Calculated results with some random noise added

We ran approximate HSE06 on Ca_i with charge +2 in zinc-blende ZnS and found that its migration barrier (in all three dimensions) is 1.23 eV.

When W_int in charge state +6 in Ga2O3 in C2/m (β-phase) is calculated with approximate r2SCAN (remark: r2SCAN's barrier changed by +0.30 eV from the smaller supercell to the larger, so it may not be converged in the cell's size; The r2SCAN search in 90 sites also met a path whose top is at only about 1.7 eV), the migration barrier (along [0 1 0]) is 1.97 eV.

We ran approximate r2SCAN on interstitial Mn diffusion in GeO2 in P3121 (α-quartz, charge +2, unpaired electrons: 5) and found that its migration barrier (along [0 0 1]) is 0.49 eV.

When Sn(Al) diffusing via V(Al) [-2] in wurtzite AlN is calculated with approximate r2SCAN, the long-range migration barrier (within the (0 0 1) plane) is 2.88 eV.

When Mn(i) carrying total charge +1 in Al2O3 (corundum) is calculated with approximate r2SCAN (remark: At the highest saddle the closed shell isn't the lowest electronic state; If the spin changes on the way, to 4 unpaired electrons, the barrier in r2SCAN could be as low as 2.69 eV; If the spin changes on the way, to 4 unpaired electrons, the barrier in HSE06 could be as low as 2.47 eV; If the spin changes on the way, to 2 unpaired electrons, the barrier in r2SCAN in the smaller cell could be as low as 3.43 eV), the long-range migration barrier (within the (0 0 1) plane) is 4.64 eV.

When P atom at an interstitial site, q = -1 in 4H-SiC is calculated with approximate r2SCAN, the migration energy (within the (0 0 1) plane) is 1.45 eV.

We ran approximate r2SCAN on Ga migration by the interstitial mechanism in BAs in F-43m (zinc-blende, charge +1) (remark: r2SCAN's barrier changed by -0.38 eV from the smaller supercell to the larger, so it may not be converged in the cell's size; In r2SCAN a form with the displaced host atom further from the guest, or the host further rearranged, lies up to 0.8 eV below the lowest compact form; The lowest form's or the saddle's largest moves, in the smaller cell and then in HSE06, add up to over 0.8 Å, so HSE06's value is less sure) and found that its hopping barrier for long-range diffusion (in all three dimensions) is 1.23 eV.

When mobile interstitial Sb in the +1 charge state in Si (diamond-cubic) is calculated with approximate HSE06 (remark: In r2SCAN a form with the displaced host atom further from the guest, or the host further rearranged, lies up to 0.3 eV below the lowest compact form), the energy barrier for diffusion (excluding formation) (in all three dimensions) is 1.08 eV.

When Ga in interstitial configuration with charge +1 in Hf0.5Zr0.5O2 in hafnia's polar orthorhombic form, with Hf and Zr in alternate (001) planes is calculated with approximate r2SCAN, the kinetic barrier to long-range diffusion (along [1 0 0]) is 1.78 eV.

When Sb on the Ge site paired with a Ge vacancy carrying total charge -2 in Ge in Fd-3m (diamond-cubic, unpaired electrons: 1) is calculated with approximate HSE06 (remark: At the lowest form or the saddle a carrier is only weakly bound, and spreads over much of the supercell; The program warned of excitonic_instability at the lowest form or on the highest hop, so an electronic state may not be the lowest), the migration enthalpy (in all three dimensions) is 0.74 eV.

We ran approximate r2SCAN on Mn_int in charge state +3 in SrTiO3 (tetragonal, unpaired electrons: 4) and found that its activation energy for migration (in all three dimensions) is 1.25 eV.

When the -3 state of Ga on the B site paired with a B vacancy in BN (zinc-blende) is calculated with approximate r2SCAN, the migration barrier (in all three dimensions) is 3.48 eV.